ML-r²SCAN predicts that Al2Ca5 [R-3m, rhombohedral] has a colour CIELAB (L*) of 79.3.
ML-r²SCAN predicts that Al5NbHf6 [Cmmm, orthorhombic] has a colour CIELAB (L*) of 79.7.
ML-r²SCAN predicts that Pt4ScSb [F-43m, cubic] has a colour CIELAB (L*) of 81.4.
ML-r²SCAN gives Cu6MgCo [P4/mmm, tetragonal] a colour CIELAB (L*) of 85.9.